Neural-network predictions for possibly hypothetical materials.

We ran ML-DFT-HSE06 on ZrPbK₂S₄ (C2/c, No. 15) and found that its clamped-ion dielectric permittivity ε(∞) is 5.76.
We ran ML-DFT-r2SCAN on Ta₂Sr₄O₉ (P3₂, No. 145) and found that its high-frequency dielectric constant ε∞ (r2SCAN) is 3.55.
When HfFeBiPbO₆ (R3, No. 146) is calculated with ML-DFT-HSE06, the clamped-ion dielectric permittivity ε(∞) is 5.68.
When Al₃GaS₆ (P2₁, No. 4) is calculated with ML-DFT-r2SCAN, the high-frequency dielectric constant ε∞ (r2SCAN) is 4.61.
We ran ML-DFT-r2SCAN on PdHf2O6 (P212121) and found that its clamped-ion dielectric permittivity ε(∞) is 6.44.
We ran ML-DFT-HSE06 on HgCdAs₄S₁₂ (Fmm2, No. 42) and found that its clamped-ion dielectric permittivity ε(∞) is 5.54.
When scandium borate (Imma, No. 74) is calculated with ML-PBE0, the clamped-ion dielectric permittivity ε(∞) is 3.42.
When Al₂BaSiTe₆ (P1, No. 1) is calculated with ML-DFT-HSE06, the clamped-ion dielectric permittivity ε(∞) is 7.03.
When GaNaGe₂O₆ (C2/c, No. 15) is calculated with ML-r2SCANh, the clamped-ion dielectric permittivity ε(∞) is 3.13.
When HgRbBr₃ (Pnma, No. 62) is calculated with ML-DFT-HSE06, the clamped-ion dielectric permittivity ε(∞) is 3.56.
When Zn₃MgTe₄ (P4̄m2, No. 115) is calculated with ML-DFT-HSE06, the clamped-ion dielectric permittivity ε(∞) is 6.64.
When CuIn₃CdF₁₄ (P1̄, No. 2) is calculated with ML-DFT-r2SCAN, the clamped-ion dielectric permittivity ε(∞) is 2.71.
We ran ML-DFT-HSE06 on Hf₂ZnSrN₄ (Cmcm, No. 63) and found that its clamped-ion dielectric permittivity ε(∞) is 7.18.
When Y₂MgSi₄O₁₂ (Fdd2, No. 43) is calculated with ML-DFT-HSE06, the clamped-ion dielectric permittivity ε(∞) is 2.72.
When Fe₂CuCaHg₂F₁₄ (C2/c, No. 15) is calculated with ML-r2SCAN+U and HSE06, the clamped-ion dielectric permittivity ε(∞) is 2.52.
When Mg₁₆SeS₁₅ (I4̄3m, No. 217) is calculated with ML-DFT-r2SCAN, the high-frequency dielectric constant ε∞ (r2SCAN) is 3.79.
We ran ML-DFT-HSE06 on Ni₂RaCs₁₅O₁₂ (P1̄, No. 2) and found that its clamped-ion dielectric permittivity ε(∞) is 3.51.
When TaGa₁₄CuN₁₆ (Pmm2, No. 25) is calculated with ML-DFT-HSE06, the clamped-ion dielectric permittivity ε(∞) is 5.63.
We ran ML-r2SCAN and r2SCAN+rVV10 on AgFe4GaSe8 (P-42m) and found that its clamped-ion dielectric permittivity ε(∞) is 9.4.
When Ta4NbV3P8S24 (P2/c) is calculated with ML-r2SCAN+U and HSE06, the clamped-ion dielectric permittivity ε(∞) is 6.95.
We ran ML-r2SCAN and r2SCAN+rVV10 on Be₅ZnN₄ (P3m1, No. 156) and found that its clamped-ion dielectric permittivity ε(∞) is 4.86.
When Al₂Zn₃Se₆ (Pnma, No. 62) is calculated with ML-DFT-HSE06, the clamped-ion dielectric permittivity ε(∞) is 5.56.
We ran ML-DFT-r2SCAN on Zr₂Y₃RbO₉ (C2/c, No. 15) and found that its high-frequency dielectric constant ε∞ (r2SCAN) is 3.82.
We ran ML-DFT-HSE06 on Cs3FeTe3 (C2/m) and found that its clamped-ion dielectric permittivity ε(∞) is 4.62.